{"formula": "Ba2SnTe2S2", "sg": "P21/m", "case": "(10-1) surface, from the bulk band edges", "xc": "ML-r2SCAN+rVV10", "ionization energy [eV]": 4.25}
{"formula": "FrH (francium hydride)", "sg": "Cmcm", "xc": "ML-r2SCAN+rVV10", "estimated band gap [eV]": 2.34}